Machine-learning estimates, not calculations

Q: What does estimated DFT-HSE06 give for a tellurium-on-oxygen substitution adjacent to a scandium-on-titanium substitution (Te_O–Sc_Ti) in tetragonal STO [I4/mcm, no. 140]?
A: The binding energy (positive if they attract) (Fermi level at the conduction band's bottom) is -0.06 eV.

Q: What does estimated DFT-HSE06 give for N on O's site next to Re on Ga's site in InGaZnO4 [P2/m] (an ordered alloy)?
A: The binding energy (positive if they attract) (between neutral defects) is 1.6 eV.